{"formula": "NaY2Al7C7", "sg": "P6_3/mmc", "xc": "ML-r2SCAN", "G-modulus [GPa]": 107}
{"formula": "Ti3Mn3Al2As6Rh3", "sg": "P-4", "xc": "ML-r2SCAN", "G-modulus [GPa]": 52}